Calculated results with some random noise added

compound	space group	case	theory	remark	result
α-quartz silicon(IV) oxide	-	Si-site Zr neighboring Si-site Hf	approximate HSE06	-	binding energy (positive if they attract) (Hf_Si(0) + Zr_Si(0) + h⁺ → Hf_Si–Zr_Si(+1)) 0.1 eV
4H-carborundum	P6₃mc	vacancy on the Si sublattice neighboring Si-site Ga	approximate HSE06	Ga_Si–v_Si can rearrange into a lower defect; v_Si can rearrange into a lower defect	binding energy (positive if they attract) (Ga_Si(-1) + v_Si(-1) → Ga_Si–v_Si(-2)) -1.11 eV
InGaZnO₄ (indium gallium zinc oxide)	P2/m	O self-interstitial neighboring an O self-interstitial, an ordered alloy	approximate HSE06	-	binding energy (positive if they attract) (O_i(-2) + O_i(0) → O_i–O_i(-2)) 0.04 eV
wurtzite gallium mononitride	P6₃mc	H at an interstitial site neighboring Ga-site Ca	approximate HSE06	-	binding energy (positive if they attract) (Fermi level at mid-gap) 1.98 eV
diamond (carbon)	-	H at an interstitial site neighboring a substitutional Al dopant	approximate HSE06	-	binding energy (positive if they attract) (Al_C(-1) + H_i(-1) → Al_C–H_i(-2)) -1.24 eV
hexagonal lanthanum sesquioxide	-	oxygen divacancy	approximate HSE06	-	binding energy (positive if they attract) (v_O(-2) + v_O(0) → v_O–v_O(-2)) 0.46 eV
beta-gallium sesquioxide	C2/m	Ga-site In neighboring O-site C	approximate HSE06	the host may rearrange around C_O–In_Ga(+2); the host may rearrange around C_O(+2)	binding energy (positive if they attract) (C_O(+2) + In_Ga(0) → C_O–In_Ga(+2)) 0.04 eV
wurtzite ZnO	P63mc	F on O's site next to Sn on Zn's site	approximate HSE06	-	binding energy (positive if they attract) (F_O(+1) + Sn_Zn(+2) → F_O–Sn_Zn(+3)) -1.36 eV
CaF₂ (calcium difluoride)	Fm3̄m	F self-interstitial neighboring Ca-site Na	approximate HSE06	the host may rearrange around F_i(+1)	binding energy (positive if they attract) (Fermi level at the host's own trapped hole's level) 0.03 eV
β-Si3N4	P63/m	C on Si's site next to Mg on Si's site	approximate HSE06	the host may rearrange around C_Si–Mg_Si(+1)	binding energy (positive if they attract) (Fermi level at the valence band's top) 3.01 eV
m-hafnium(IV) oxide	-	F at an interstitial site neighboring Hf-site Lu	approximate HSE06	Lu_Hf–F_i(+1) can rearrange into a lower defect; the host may rearrange around Lu_Hf–F_i(+1); a lower state of Lu_Hf–F_i(+1) may be missing; Lu_Hf–F_i can rearrange into a lower defect; F_i(+1) can rearrange into a lower defect; F_i can rearrange into a lower defect	binding energy (positive if they attract) (Lu_Hf(0) + F_i(+1) → Lu_Hf–F_i(+1)) 0.47 eV
wurtzite aluminium nitride	P6₃mc	Al-site Zr neighboring N-site S	approximate HSE06	-	binding energy (positive if they attract) (S_N(+1) + Zr_Al(-1) → S_N–Zr_Al(0)) 1.55 eV
anatase (titanium(IV) oxide)	-	Ti-site Mg neighboring Ti-site Al	approximate HSE06	the host may rearrange around Al_Ti–Mg_Ti(0); the host may rearrange around Mg_Ti(+1)	binding energy (positive if they attract) (Al_Ti(-1) + Mg_Ti(+1) → Al_Ti–Mg_Ti(0)) 1.43 eV
zinc blende SiGe	F4̄3m	vacancy on the Si sublattice neighboring Si-site B, an ordered alloy	approximate HSE06	B_Si–v_Si can rearrange into a lower defect; B_Si(-1) can rearrange into a lower defect	binding energy (positive if they attract) (B_Si(-1) + v_Si(+1) → B_Si–v_Si(0)) 0.74 eV
hafnon (hafnium(IV) silicate)	-	Si-site P neighboring Si-site Al	approximate HSE06	Al_Si–P_Si(-2) has rearranged away from the named sites	binding energy (positive if they attract) (Al_Si(-1) + P_Si(-1) → Al_Si–P_Si(-2)) -0.5 eV
monoclinic zirconium(IV) oxide	-	Zr-site Ta neighboring Zr-site Sc	approximate HSE06	the host may rearrange around Sc_Zr(+1)	binding energy (positive if they attract) (Sc_Zr(+1) + Ta_Zr(+1) → Sc_Zr–Ta_Zr(+2)) 0.07 eV
CuAu-type InGaAs₂	-	vacancy on the Ga sublattice neighboring In-site Sn, an ordered alloy	approximate HSE06	Sn_In–v_Ga can rearrange into a lower defect; v_Ga can rearrange into a lower defect	binding energy (positive if they attract) (between neutral defects) 1 eV
diamond-cubic germanium	-	substitutional C dopant neighboring a substitutional B dopant	approximate HSE06	-	binding energy (positive if they attract) (Fermi level at the conduction band's bottom) -0.29 eV
2H-MoS2	P63/mmc	P on S's site next to Ti on Mo's site	approximate HSE06	P_S–Ti_Mo(-3) may not be converged	binding energy (positive if they attract) (P_S(-1) + Ti_Mo(-2) → P_S–Ti_Mo(-3)) -1.32 eV
bixbyite diindium trioxide	-	F at an interstitial site neighboring In-site Zr	approximate HSE06	F_i can rearrange into a lower defect	binding energy (positive if they attract) (between neutral defects) 2.01 eV
zinc-blende GaAs	F-43m	Ga on As's site next to Se on As's site	approximate HSE06	-	binding energy (positive if they attract) (Fermi level at the conduction band's bottom) 0.43 eV
zinc blende aluminium arsenide	F4̄3m	H at an interstitial site neighboring As-site O	approximate HSE06	-	binding energy (positive if they attract) (Fermi level at the valence band's top) 0.23 eV
corundum (aluminum(III) oxide)	-	H at an interstitial site neighboring Al-site Ga	approximate HSE06	-	binding energy (positive if they attract) (between neutral defects) 0.28 eV
zinc blende indium monophosphide	F4̄3m	P-site N neighboring P-site N	approximate HSE06	-	binding energy (positive if they attract) (between neutral defects) 0.41 eV